ML estimates for materials that may not exist (not simulated directly)

| formula | symmetry | case | functional | remark | result |
|---|---|---|---|---|---|
| Ni3Ir | Cmcm | (010) surface | ML-RPBE | - | adsorption energy of H by RPBE -0.48 eV |
| HfO$_{2}$(110) (Fm-3m)/Bi$_{2}$Te$_{3}$(0001) (R-3m) interface | - | - | ML-r2SCAN+rVV10 with HSE06 band edges | - | valence offset (film less substrate) -1.25 eV |
| interface of CdS$_{0.9375}$Se$_{0.0625}$ with CdS$_{0.75}$Se$_{0.25}$ (substrate: InP(001)) | - | - | ML-HSE06+SOC | this method failed a lab check | electron barrier from the first layer into the second -0.04 eV |
| interface between Pd$_{2}$Ga and Si(100), with interfacial C | - | - | ML-DFT-r2SCAN | - | interface energy 0.78 J/m² |
| amorphous Ge46Si15Se22S17 | - | - | ML-r2SCAN+rVV10 | a learned potential made the glass | Young's modulus 44.9 GPa |
| ScNiSb(110) (F-43m)/WSe$_{2}$(0001) (P6$_{3}$/mmc) interface | - | - | ML-r2SCAN+rVV10 with HSE06 band edges | - | valence offset (film less substrate) 0.97 eV |
| interface of PbTiO$_{3}$ with CaHf$_{0.5}$Sn$_{0.5}$O$_{3}$ (substrate: SrTiO$_{3}$(001)) | - | - | an ML model of a dielectric-dependent hybrid+SOC | this method failed a lab check | electron barrier from the first layer into the second 2.80 eV |
| V$_{5}$Ir$_{2}$C$_{3}$ | R-3m | - | ML-DFT-r2SCAN | - | bulk modulus 292 GPa |
| amorphous Ge21Se64Te15 | - | - | ML-r2SCAN+rVV10 | a learned potential made the glass | formation energy -0.10 eV/atom |
| FeSi4P4 | P1 | Si vacancy | ML-r2SCAN with HSE06 band edges | further charges may be stable | transition level above valence band (0/-1) 1.08 eV |
| Ti$_{3}$Ni$_{4}$As$_{4}$ | P-43m | Ni vacancy defect | ML-r2SCAN with HSE06 band edges | further charges may be stable | transition level above valence band (+1/0) 0.41 eV |
| BiAlO$_{3}$(100) slab | C2/m | from the bulk band edges | ML-DFT-r2SCAN | - | ionization energy 5.20 eV |
| CsInVCl6 | P312 | - | ML-r2SCAN+U+rVV10 | - | mean electron effective mass 1.07 m_e |
| Be$_{2}$In$_{2}$SbTe$_{2}$As | Cmmm | - | ML-r2SCAN+rVV10 | without LO-TO splitting | highest zone-center phonon frequency 533 cm-1 |
| BaInAgF$_{6}$ | P-31c | - | ML-DFT-r2SCAN | - | mean electron effective mass 0.59 m_e |
| interface of GaSb with In$_{0.375}$Al$_{0.625}$As$_{0.125}$P$_{0.875}$ (substrate: InAs$_{0.8125}$P$_{0.1875}$(001)) | - | - | ML-HSE06+SOC | this method failed a lab check | electron barrier from the first layer into the second -0.26 eV |
| PbLuBi$_{3}$Si$_{3}$O$_{13}$ | P6$_{3}$ | - | ML-DFT-r2SCAN | - | shear modulus 47.3 GPa |
| RbAuS | Cmcm | Ga substitutional on Rb | ML-DD-RSH-CAM | further charges may be stable | transition level above valence band (0/-1) 3.03 eV |
| AgNi$_{3}$Fe$_{2}$O$_{4}$(BO$_{3}$)$_{2}$ | P2$_{1}$/c | - | ML-r2SCAN+U+rVV10 and HSE06 | - | static dielectric constant 12.0 |
| Mg$_{3}$B$_{6}$C$_{8}$ | C222$_{1}$ | single Mg ↔ B site swap, charge: 0 | ML-DFT-r2SCAN | - | energy to exchange two nearby atoms 4.63 eV |
| Sr$_{4}$RhTaO$_{8}$ | Cmmm | La substitutional on Sr, defect formation energy minimized over growth conditions | ML-r2SCAN with HSE06 band edges | further charges may be stable | formation energy with Fermi level in mid gap 0.65 eV |
| amorphous Sr54Ta31Cu8Al7 oxide | - | - | ML-r2SCAN+rVV10 | a learned potential made the glass | Young's modulus 67 GPa |
| Ra$_{2}$Cd(AcO$_{3}$)$_{2}$(001) slab | C2/m | - | ML-DFT-r2SCAN | - | surface energy 0.52 J/m2 |
| NaVF$_{6}$(110) slab | C2/c | - | ML-r2SCAN+rVV10 | - | ionization energy 10.04 eV |